Surrogate-model predictions

1. monoclinic ZrO2, Co_int^0: ML-predicted r2SCAN kinetic barrier to long-range diffusion 2.05 eV